Surrogate-model predictions

Calculations on F on O's site next to Y on Si's site in α-quartz SiO2 with estimated HSE06 yield an energy released by the reaction F_O(+1) + Y_Si(0) → F_O–Y_Si(+1) of 1.88 eV.
Calculations on a nearest-neighbor pair of lutetium at an aluminum site and lanthanum in place of one aluminum atom in θ-Al2O3 with ML-predicted HSE06 yield a E_B (neutral) of 0.09 eV.
Calculations on the +2 state of Te atom at an interstitial site in Ga2O3 (β-phase) with surrogate r2SCAN yield a migration energy of 0.74 eV.
With ML-estimated HSE06, we obtain for substitutional Lu on the La sublattice next to Sr substituting for Al in rhombohedral perovskite LaAlO3 (remark: shallow levels aren't counted) a 0/-1 thermodynamic level (from VBM) of 0.83 eV.
Calculations on the Sc_Zr-V_O pair in HfZrO4 (space group Pc) (an ordered alloy) with surrogate HSE06 (remark: shallow levels aren't counted) yield a transition level above valence band (-1/-3) of 5.34 eV.
Calculations on a nearest-neighbor pair of Ti at a Hf site and Mo in place of one Hf atom in monoclinic HfO2 (space group P21/c) with ML-estimated HSE06 yield a pair binding energy at total charge -1 of 0.05 eV.
Calculations on P on the In site beside Hf in place of one Ga atom in InGaZnO4 (space group P2/m) (an ordered alloy) with surrogate HSE06 yield a binding energy (positive if they attract) (Hf_Ga(+1) + P_In(0) → Hf_Ga–P_In(+1)) of 0.39 eV.
With surrogate HSE06, we obtain for Fe at a site normally held by Si adjacent to Ge substituting for Si in β-Si3N4 (space group P63/m) a binding energy (attraction positive) for Fe_Si(0) + Ge_Si(0) → Fe_Si–Ge_Si(0) of 0.04 eV.